Estimates, from a fitted model

Columns: ML-estimated band gap [eV]; ML-estimated Youngs modulus [GPa]; ML-estimated static permittivity
AgBr₂Rb | 3.46, 20.4, 8
Al₀.₉₆B₀.₀₄N | 5.98, 326, 9
Nb₁.₉₆Ta₀.₀₄Cd₃O₈ | 3.81, 114, 16
rhombohedral CuFe₀.₈₄Mn₀.₁₆O₂ [R3̄m, rhombohedral] | 1.25, 123, 16
Lu₀.₄Yb₀.₆VO₄ | 3.66, 154, 11
Ga2Pd0.02Cu0.98Cl8 | 3.07, 16.0, 4.2
Sc₁.₈₈Yb₀.₁₂Se₃ | 1.32, 81, 21
CaCuGdTe₃ | 1.25, 51, 17
Zr₀.₄Ti₀.₆SnSe₃ | 0.72, 45.9, 53
tetragonal Al₂CuS₄ [I4̄2m, tetragonal] | 1.52, 73, 10
BaZrHgSe4 | 1.93, 47.2, 20
Er0.2Yb1.8TeO2 | 1.67, 93, 17
P₅S₁₀Sr₃ | 3.02, 39.4, 10
Fe₂K₂Sb₂Te₉ | 0.53, 24.5, 23
CaCu₂O₂ | 3.31, 82, 13
Sn₀.₃₅Te₀.₁₉Pb₀.₆₅Se₀.₈₁ | 0.12, 65, 350
Ga₅S₄Sn | 1.67, 64, 15
KLaNa₂O₃ | 4.40, 78, 14
Ca₀.₉₈Y₀.₀₂O | 6.77, 188, 12
BaF₆Zn | 2.37, 57, 8
Fe₂O₈Ru₃ | 0.81, 214, 18
LiNb₃O₁₂S₂ | 3.43, 86, 22
Ca₂KO₁₀Ta₃ | 3.91, 165, 42
orthorhombic Sb₂S₀.₁Te₂.₉ [Pnma, orthorhombic] | 0.40, 41.9, 180
Zn₀.₇S₀.₇₆Ga₀.₃P₀.₂₄ | 2.79, 99, 9
Na2Mg(GeSe3)2 | 2.35, 31.1, 9
CdCl₄K₂ | 5.09, 22.6, 6.7
EuKS₄Sn | 1.51, 32.7, 11
Li2Gd2SiSe6 | 2.45, 57, 14
AgLaSe₂ | 1.74, 63, 18
SnI3.2Br0.8 | 2.37, 12.5, 6.5
SmEu3Fe4S12 | 0.69, 85, 21